Values estimated by a neural network (not simulated directly):

With ML-r2SCAN+rVV10 with HSE06 band edges, we obtain for Os(0001) on CaO(001) (rock salt structure) an Ec − EF at the interface of 3.0 eV.
Calculations on CuPd(110) deposited on LaPO4(010) with ML-r2SCAN+rVV10 with HSE06 band edges yield an Ec − EF at the interface of 4.0 eV.
Calculations on Ni(001) on LaAlO3(10−10) (rhombohedral perovskite structure) with ML-r2SCAN+rVV10 with HSE06 band edges yield an Ec − EF at the interface of 2.0 eV.
With ML-r2SCAN+rVV10 with HSE06 band edges, we obtain for La(111) deposited on Mg-terminated KMgF3(001) an Ec − EF at the interface of 2.6 eV.
With ML-r2SCAN+rVV10 with HSE06 band edges, we obtain for TiAl(101) deposited on CaMoO4(112) an Ec − EF at the interface of 0.5 eV.
With ML-r2SCAN+rVV10 with HSE06 band edges, we obtain for CuZn(110) deposited on LaOBr(001) an Ec − EF at the interface of 1.9 eV.
With ML-r2SCAN+rVV10 with HSE06 band edges, we obtain for Sb(0001) deposited on LaOBr(001) an Ec − EF at the interface of 1.8 eV.
With ML-r2SCAN+rVV10 with HSE06 band edges, we obtain for Os(0001) on Li2O(111) (antifluorite structure) an Ec − EF at the interface of 5.4 eV.
Calculations on Cu(001) deposited on Zr-terminated CaZrO3(010) with ML-r2SCAN+rVV10 with HSE06 band edges yield an Ec − EF at the interface of 2.2 eV.
With ML-r2SCAN+rVV10 with HSE06 band edges, we obtain for Ir(111) deposited on NaCl(001) an Ec − EF at the interface of 3.6 eV.
With ML-r2SCAN+rVV10 with HSE06 band edges, we obtain for Tl(0001) deposited on LiTaO3(10−10) an Ec − EF at the interface of 1.1 eV.
Calculations on TiAl(101) deposited on PbWO4(101) with ML-r2SCAN+rVV10 with HSE06 band edges yield an Ec − EF at the interface of 1.2 eV.